Q: What does ML-r2SCAN+rVV10 give for CaIr4As2 (C2/m, no. 12)?
A: The ratio of absorption cross-section to particle volume for a small sphere suspended in water at wavelengths of 400 to 700 nm is 11.5 μm²/μm³.